Machine-learning estimates, not calculations

Compound & Symmetry & System & Method & Result \\
\hline
zinc-blende AlAs & F$\bar{4}$3m, #216 & F-on-As substitution neighboring a Cu-on-Al substitution (F$_{As}$–Cu$_{Al}$) & ML-DFT-HSE06 & binding energy E$_{b}$ for neutral pair from neutral constituents (isolated defects minus complex) 2.92 eV \\
ZnS (zinc sulfide) & F$\bar{4}$3m, #216 & Ge$_{i}$ diffusion, zinc-blende, singly positive & ML-predicted DFT-HSE06 & migration barrier 0.73 eV \\